In place of calculations or measurements, all entries below give a machine-learned model's estimate of what the named method would yield. Some random noise has been added.

Applied to the Mo_i defect sitting between the Ta5Sb4 film and the Ge(111) surface (remark: an idealized interface), estimated r2SCAN gives the dopant segregation energy as -2.6 eV.
Using estimated r2SCAN, we find that the film-substrate work of separation (including relaxation, with the impurity remaining on the surface where it is more stable) for the interface between Au(001) and Sc2O3(110) (bixbyite structure) containing H impurities at 5.9e14 cm⁻² (remark: not checked against measurements) is about 0.4 J/m2.
System: the Pd2B/Si(001) interface with one S atom in place of a host Si atom (remark: an idealized interface); functional: estimated r2SCAN; interface segregation energy: -2.0 eV.
Method: estimated r2SCAN; property: segregation energy per dopant atom; structure: the S-on-Si substitution at the interface between MgPd and Si(111) (remark: an idealized interface); value: -1.6 eV.
Based on estimated r2SCAN, the best-site segregation energy (interface minus semiconductor interior) for the Mn interstitial at the WSi2 (MoSi2 type)/Ge(001) interface (remark: an idealized interface) is estimated at -2.3 eV.
Estimated HSE06 | Sc occupying one Ge site and Pd substituting for Si in adjacent positions in the SiGe, ordered as zinc blende (the real alloy is random) lattice (remark: all defects neutral) | pair binding energy | 2.0 eV
Modelling a single Fe interstitial and one Li atom in an interstitial position on neighbouring sites in GaAs with estimated HSE06, one finds that the pair binding strength (energy by which the neutral pair lies below its separate neutral constituents) is about 0.4 eV.
When ScCo (relaxed from COD 1523971) on Si(110) with the Sc_i defect at the interface (remark: an idealized interface) is treated with estimated r2SCAN, the dopant segregation energy (positive if the dopant prefers the semiconductor interior to every interface site) is about -2.5 eV.
Method: estimated HSE06; property: association energy (energy released on pairing, with all species neutral); structure: one Cu atom in an interstitial position directly beside vanadium on a host lattice site in silicon; value: about 1.1 eV.
The estimated r2SCAN bulk-to-interface transfer energy (dopant energy at the best interface site minus that in the semiconductor) for an extra Ta atom between lattice sites at the interface between FeB4 (relaxed from COD 1512396) and Si(110) (remark: an idealized interface) is -2.3 eV.
The estimated HSE06 capture energy (drop in energy on adding one neutral interstitial to the neutral cluster) for one S atom in an interstitial position trapped by the SnV cluster in Si (Fd-3m) is 4.4 eV.
